Machine-learning estimates, not calculations

| compound | theory | remark | result |
|---|---|---|---|
| cadmium (0001) on sodium fluoride (110) | ML-estimated r2SCAN+rVV10 | this method failed a lab check: a work of adhesion's change between two substrates | work of separation (WoS) 0.45 J/m2 |
| vanadium aluminum carbide (0001)/SmRh (111) interface | ML-estimated r2SCAN+rVV10 | - | work of interfacial separation 3.95 J/m2 |
| I41/amd TaBO4(110) on Pnma Cs2S(001) | ML-estimated r2SCAN+rVV10 | - | work of interfacial separation 0.47 J/m2 |
| Ni(111) on BaO(110) (rock salt structure) | ML-estimated r2SCAN+rVV10 | this method failed a lab check: a work of adhesion's change between two substrates | work of separation (WoS) 1.28 J/m2 |
| niobium triselenide (001)/TiRu (110) interface | ML-estimated r2SCAN+rVV10 | - | work of interfacial separation 2.66 J/m2 |
| tin (100)/zirconium monotelluride (10-10) interface | ML-estimated r2SCAN+rVV10 | - | work of interfacial separation 0.52 J/m2 |
| SrMg2N2 (0001)/platinum dioxide (100) interface | ML-estimated r2SCAN+rVV10 | - | work of interfacial separation 2.6 J/m2 |
| CaAgP (0001)/KPrS2 (0001) interface | ML-estimated r2SCAN+rVV10 | - | work of interfacial separation 0.8 J/m2 |
| δ-NbN (100)/chromium monoboride (010) interface | ML-estimated r2SCAN+rVV10 | - | work of interfacial separation 3 J/m2 |
| SrAg5 (0001)/chromium antimonide (0001) interface | ML-estimated r2SCAN+rVV10 | - | work of interfacial separation 1.8 J/m2 |
| calcium magnesium nitride (10-11)/lanthanum oxysulfide (0001) interface | ML-estimated r2SCAN+rVV10 | - | work of interfacial separation 0.98 J/m2 |
| Im-3m W(110) on P63/mmc Lu(10-10) | ML-estimated r2SCAN+rVV10 | - | work of interfacial separation 3.91 J/m2 |
| gadolinium tantalate (11-1)/boron arsenate (100) interface | ML-estimated r2SCAN+rVV10 | - | work of interfacial separation 0.61 J/m2 |
| molybdenum (111)/hafnium ditelluride (0001) interface | ML-estimated r2SCAN+rVV10 | - | work of interfacial separation 1.52 J/m2 |
| niobium carbide (100)/yttrium sesquicarbide (100) interface | ML-estimated r2SCAN+rVV10 | - | work of interfacial separation 1.72 J/m2 |
| Pbcn FeAl3Si2(110) on P63/mmc Co(10-10) | ML-estimated r2SCAN+rVV10 | - | work of interfacial separation 3.7 J/m2 |